These calculated values have been blurred a little, so none is exact

When the Ta_Ru–V_Ru complex in Ru (hcp) is calculated with approximate r2SCAN, the migration energy (in all three dimensions) is 1.93 eV.

When interstitial Ge with charge +2 in ZnSe (zinc-blende) is calculated with approximate HSE06, the migration enthalpy (in all three dimensions) is 0.61 eV.

We ran approximate HSE06 on Ca on Al's site next to La on Al's site in α-Al2O3 (space group R-3c) and found that its binding energy (positive if they attract) (Fermi level at mid-gap) is 0.26 eV.

When a complex of the Zn monovacancy and substitutional Cl on the S site at nearest-neighbour separation in zinc-blende ZnS is calculated with approximate HSE06 (remark: the host may rearrange around Cl_S–v_Zn(+1)), the (+1/-1) level measured from the valence band maximum is 0.69 eV.